Machine-learning estimates for materials that may not exist.

According to ML-HSE06, Ti3NiBa4O12 (space group No. 12) has an estimated band gap of 2.47 eV. According to ML-r²SCAN+rVV10, the (001) facet of In2ScS4 (space group No. 12) (from the bulk band edges) has an ionization energy of 5.67 eV. According to ML-RPBE, the (100) surface of CdCr2Te4 (space group Fd-3m) has an adsorption energy of H by RPBE of 0.45 eV. According to ML-r²SCAN+U, MoNi2Ba5O10 (space group No. 9) has an energy of formation of -2.50 eV/atom.